Estimates, from a fitted model

# ML-estimated highest phonon frequency [cm⁻¹]; ML-estimated bulk modulus K [GPa]; ML-estimated polycrystalline shear modulus [GPa]; ML-estimated total thermal conductivity [W/(m K)]
FeKAs is 290 35.2 20.4 4.98
Mn₂BaK₂S₄ is 350 33.4 17.0 1.44
PTaO4 is 1200 78 52 3.85
NiYAsO is 490 106 46.3 4.09
SbN2 (space group Pa-3) is 1000 76 60 14.9
Ga₂W is 270 160 74 13.4
Er2GeO4 (space group Pnma) is 690 117 53 2.45
CuNa₂O₂ is 600 64 32.1 4.21
BaZr₀.₉₄Ti₀.₀₆O₃ is 630 152 101 5.4
Nd2Si3O9 is 1100 93 47.6 1.87
CuRbSe₂O₈ is 960 27.5 16.5 2.24
TaPrO₄ is 820 156 71 2.54
SrS₄Pb₂C is 810 36.3 17.4 0.64
Ga₂Mg₃As₂P₂ is 370 60 34.8 3.13
Ti₂Rb₇F₁₅ is 580 28.4 13.5 0.93
Si2Hg3H6O4 is 2400 20.9 9.8 1.75